Machine-learning estimates, not calculations

| Formula | Method | Remark | W_sep [J/m^2] |
|---|---|---|---|
| Im-3m Nb(110) on R-3m RbLaS2(10-14) | ML-predicted r2SCAN+rVV10 | this method failed a lab check: work of separation | 1.2 |
| I41/amd YPO4(100) on Fm-3m ZrO2(111) | ML-predicted r2SCAN+rVV10 | - | 1.5 |